Output of a DFT surrogate for materials that may not exist (not first-principles results)

Calculations on the (211) surface of CrZr27Te26 [Amm2] with ML-RPBE yield an adsorption energy of CO by RPBE of -2.11 eV.